Surrogate-model predictions (not simulated directly).

We ran ML-r2SCAN+rVV10 on a learned potential's paths on migration of the tellurium vacancy in trigonal Na5Bi6Te12 (P-3m1) (path: the easiest) and found that its migration barrier is 1.00 eV. We ran ML-HSE06 on the cubic ScFeF6(1 0 0) surface (Fm-3m) (from the bulk band edges) and found that its ionization potential (IP) is 11.68 eV. When orthorhombic BaCdZnP2 (Pnma) (temperature: 300) is calculated with ML-r2SCAN+rVV10, the isotope-pure κph at T = 300 K, averaged over directions (BTE, r2SCAN) is 2.17 W/m·K. When HfTiO4 (Pbcn) is calculated with ML-PBE0, the total (electronic + ionic) dielectric constant is 48.8. When monoclinic Hf2Ga15Rh3 (P21) is calculated with ML-HSE06, the estimated Eg is 0.00 eV. We ran ML-TASK on tetragonal VNbS5 (P-421m) and found that its estimated Eg is 0.22 eV. We ran ML-HSE06 + spin-orbit coupling on AlAs0.875P0.125/AlP on GaAs(001) (remark: this method failed a lab check) and found that its band offset VBM(AlAs0.875P0.125) − VBM(AlP) is 0.30 eV. When trigonal Ba2La2Sc2Ag2Se9 (P-3m1) is calculated with ML-r2SCANh, the total (electronic + ionic) dielectric constant is 18.0.